Output of a DFT surrogate for possibly hypothetical materials

We ran ML-r²SCAN on CuCd(MoO4)2 (P2_1/c) (remark: without LO-TO splitting) and found that its maximum zone-center phonon frequency (no LO-TO splitting) is 954 1/cm. When NbNi6Te2 (I-4m2) is calculated with ML-r2SCAN+rVV10 (remark: without LO-TO splitting), the maximum zone-center phonon frequency (no LO-TO splitting) is 276 1/cm. We ran ML-r2SCAN+U on SrGe2O5 (Cmc2_1) (remark: without LO-TO splitting) and found that its maximum zone-center phonon frequency (no LO-TO splitting) is 893 1/cm. When Ag2BeI4 (Pmn21) is calculated with ML-r2SCAN+rVV10 (remark: without LO-TO splitting), the maximum zone-center phonon frequency (no LO-TO splitting) is 441 1/cm. We ran ML-r²SCAN on Lu4N2S3 (C2/m) (remark: without LO-TO splitting) and found that its maximum zone-center phonon frequency (no LO-TO splitting) is 676 1/cm. When Gd2GeWO8 (I-4) is calculated with ML-r²SCAN (remark: without LO-TO splitting), the maximum zone-center phonon frequency (no LO-TO splitting) is 864 1/cm. We ran ML-r²SCAN on Ni3Al4O9 (P-1) (remark: without LO-TO splitting) and found that its maximum zone-center phonon frequency (no LO-TO splitting) is 771 1/cm. When AcBN2 (P2_1/c) is calculated with ML-HSE06 (remark: without LO-TO splitting), the maximum zone-center phonon frequency (no LO-TO splitting) is 1322 1/cm. When EuGd2O4Cl (P4/mmm) is calculated with ML-r²SCAN (remark: without LO-TO splitting), the maximum zone-center phonon frequency (no LO-TO splitting) is 547 1/cm. When LiTl(IO3)4 (P-1) is calculated with ML-r2SCAN+rVV10 (remark: without LO-TO splitting), the maximum zone-center phonon frequency (no LO-TO splitting) is 828 1/cm. We ran ML-r²SCAN on NaAgC2 (P4/mmm) (remark: without LO-TO splitting) and found that its maximum zone-center phonon frequency (no LO-TO splitting) is 1899 1/cm. When Sr4Ti11O26 (P1) is calculated with ML-r2SCANh (remark: without LO-TO splitting), the maximum zone-center phonon frequency (no LO-TO splitting) is 881 1/cm.